Machine-learning estimates for materials that may not exist (not calculations)

HfKCsTe₃ in No. 63 by ML-r2SCAN meta-GGA → mean electron effective mass 0.60 m_e